P3121 GeO2(10-11) on P4/nmm AgLaOS(001) / ML-r2SCAN+rVV10 with HSE06 band edges / barrier height for holes going from GeO2 to AgLaOS: -3.32 eV
Bi2OSe2 (Cmc21) / ML-r2SCAN+rVV10 / electron effective mass: 0.30 mₑ
Al1 Ba2 N3 Ni1 (Pmc21, orthorhombic) / ML-r²SCAN / bulk modulus B: 79 GPa
N1 Ta2 (I41/amd, tetragonal) / ML-r2SCAN, quasi-harmonic to first order / r2SCAN-calculated average linear thermal expansivity at T = 300 K: 4.9 10⁻⁶/K
NiAl (110) deposited on α-cristobalite-structured SiO2 (001) / ML-r2SCAN+rVV10 (remark: this method failed a lab check) / reversible work per unit area to separate the interface into two free surfaces: 1.72 J/m²
non-crystalline Bi–Ge–Se (36 at.% Bi, 24 at.% Ge and 40 at.% Se) / ML-r2SCAN+rVV10 (remark: a learned potential made the glass) / energy of formation ΔEf: -0.15 eV atom⁻¹
In0.0625Al0.375Ga0.5625Sb/In0.25Al0.75As0.5625Sb0.4375 interface (substrate: In0.875Al0.125As(001)) / ML-HSE06 + spin-orbit coupling (remark: this method failed a lab check) / barrier height for electrons going from In0.0625Al0.375Ga0.5625Sb to In0.25Al0.75As0.5625Sb0.4375: -0.11 eV
K2 Pr1 S4 Sb1 (P-1, triclinic), (10-1) face / ML-r2SCAN+rVV10 (remark: 4f levels left out) / ionisation energy: 4.43 eV
non-crystalline Ge–Si–Te (32 at.% Ge, 12 at.% Si and 56 at.% Te) / ML-r2SCAN+rVV10 (remark: a learned potential made the glass) / volumetric mass density: 5.06 g/cm3
BiAs3O6 (P4332), (211) surface, from the bulk band edges / ML-HSE06 / ionisation energy: 6.72 eV
B1 Co3 Mg8 Ni1 (C2/m, monoclinic) / ML-r²SCAN / average linear thermal expansion coefficient at 300 K: 14.9 10⁻⁶/K
Ag2 Ge2 Pt1 (C2/m, monoclinic) / ML-r²SCAN / ΔHf: -0.07 eV atom⁻¹
Mo3Ag on amorphous HfO2 with 4.5 O/nm² between them / ML-r²SCAN (remark: a learned potential made the glass) / W_sep (unrelaxed): 2.61 J/m²
Au2 Eu1 Sb2 (P4/nmm, tetragonal) / ML-r2SCAN+rVV10 / ωp: 3.62 eV
amorphous Y83Al17 oxynitride with 18% N / ML-r²SCAN (remark: a learned potential made the glass) / per-atom formation energy: -3.07 eV atom⁻¹
Hf3TiN5 (P-1), (10-1) surface / ML-r²SCAN / WF: 2.66 eV
Fe2B on GaAs(001) / ML-r2SCAN with HSE06 band edges (remark: this method failed a lab check) / n-type Schottky barrier height: 0.59 eV
LiLuF4 (Pbcn), Li vacancy, in the growth that favours it most / ML-r2SCAN with HSE06 band edges (remark: further charges may be stable) / defect formation energy at mid-gap: -1.34 eV
non-crystalline HfTiYOx (Hf:Ti:Y = 59:28:13) / ML-r2SCAN+rVV10 (remark: a learned potential made the glass) / tensile modulus: 138 GPa
As2 Hg1 S2 Sr4 (I4/mmm, tetragonal), (001) face / ML-r²SCAN / ionisation energy: 3.58 eV
Pt(Rh) alloy at 600 K / ML-r²SCAN / GB segregation free energy: 0.07 eV
Bi2Se3 monolayer/WSi2 (110) interface / ML-r2SCAN+rVV10 with HSE06 band edges (remark: this method failed a lab check) / n-type Schottky barrier height: -0.74 eV
Au (001) deposited on Ni2B (112) / ML-r2SCAN+rVV10 (remark: this method failed a lab check) / reversible work per unit area to separate the interface into two free surfaces: 2.99 J/m²
Ac1 Cu1 O4 Ra1 (I4mm, tetragonal) / ML-r²SCAN / electron effective mass: 1.24 mₑ
Br6 Ge5 (C2/m, monoclinic), Br and Ge on each other's sites, charge: 0 / ML-r²SCAN / formation energy of a close antisite pair: 1.97 eV
Hf1 O4 Sn1 (Cmmm, orthorhombic) / ML-evGW0 / estimated band gap: 4.92 eV
PdSi2 (Fm-3m) / ML-r²SCAN / estimated band gap: 0.00 eV
Ni2 Sn2 Zn1 (P-3m1, trigonal), (10-11) face / ML-r²SCAN / surface energy σ: 0.96 J/m²
BiSb3Te6 (R-3m), interstitial Cl / an ML model of the study of a defect (r2SCAN+rVV10, against HSE06's band edges) (remark: further charges may be stable) / formation energy of the defect with the Fermi level at mid-gap, under growth conditions that favour it: 1.66 eV
In0.25Ga0.75As0.125P0.875/Al0.375Ga0.625As on GaAs(001) / ML-HSE06 + spin-orbit coupling (remark: this method failed a lab check) / barrier height for holes going from In0.25Ga0.75As0.125P0.875 to Al0.375Ga0.625As: -0.13 eV
Bi3 Fe1 Hg4 (P4/mmm, tetragonal), (105) face / ML-r2SCAN+rVV10 / surface energy σ: 0.44 J/m²
CuAg3Zn12 (P4/mmm), (110) surface / ML-r²SCAN / WF: 4.49 eV